formula, functional, remark, rigid work of separation [J/m²]
CoMg on amorphous HfO2 with 4.5 O/nm² between them, ML-DFT-r2SCAN, a learned potential made the glass, 3.33
film of crystalline Re3MoC4 on a-Al2O3, ML-DFT-r2SCAN, a learned potential made the glass, 1.28
film of Be3Ta on a-Al2O3, ML-DFT-r2SCAN, a learned potential made the glass, 2.79
"film of crystalline ScHf on a-Al2O3, interfacial oxygen 4.5 nm⁻²", ML-DFT-r2SCAN, a learned potential made the glass, 3.35
"film of crystalline Ti3VN4 on a-ZrO2, interfacial oxygen 2 nm⁻²", ML-DFT-r2SCAN, a learned potential made the glass, 3.34
film of Ni3Sb on a-SiO2, ML-DFT-r2SCAN, a learned potential made the glass, 0.06
crystalline ZrAlN2 on amorphous ZrO2, ML-DFT-r2SCAN, a learned potential made the glass, 3.28
crystalline Hf3TiN4 on amorphous SiO2, ML-DFT-r2SCAN, a learned potential made the glass, 0.69
film of ReHf on a-Al2O3, ML-DFT-r2SCAN, a learned potential made the glass, 3.51
crystalline Ti3ScN4 on amorphous Al2O3 with 4.5 O/nm² between them, ML-DFT-r2SCAN, a learned potential made the glass, 4.12
VRe on amorphous Al2O3, ML-DFT-r2SCAN, a learned potential made the glass, 2.67
"film of crystalline Tl on a-Al2O3, interfacial oxygen 7 nm⁻²", ML-DFT-r2SCAN, a learned potential made the glass, 2.20
film of crystalline V3MoN4 on a-SiO2, ML-DFT-r2SCAN, a learned potential made the glass, 0.69
film of InCa on a-Al2O3, ML-DFT-r2SCAN, a learned potential made the glass, 2.13
crystalline NbW on amorphous HfO2 with 7 O/nm² between them, ML-DFT-r2SCAN, a learned potential made the glass, 3.00
film of crystalline ScZr on a-ZrO2, ML-DFT-r2SCAN, a learned potential made the glass, 4.78
film of MoZr on a-HfSiO4, ML-DFT-r2SCAN, a learned potential made the glass, 2.39
film of IrNi on a-SiO2, ML-DFT-r2SCAN, a learned potential made the glass, 0.70
"film of largely disordered AgPb on a-Al2O3, interfacial oxygen 4.5 nm⁻²", ML-DFT-r2SCAN, a learned potential made the glass, 2.17
TaSi3 on amorphous HfO2 with 2 O/nm² between them, ML-DFT-r2SCAN, a learned potential made the glass, 2.60
film of largely disordered Mg3Ba on a-ZrO2, ML-DFT-r2SCAN, a learned potential made the glass, 2.59
"film of Ta3Hf on a-ZrO2, interfacial oxygen 4.5 nm⁻²", ML-DFT-r2SCAN, a learned potential made the glass, 3.63
film of Pt3Pb on a-HfSiO4, ML-DFT-r2SCAN, a learned potential made the glass, 0.44
Re on amorphous HfO2 with 4.5 O/nm² between them, ML-DFT-r2SCAN, a learned potential made the glass, 2.56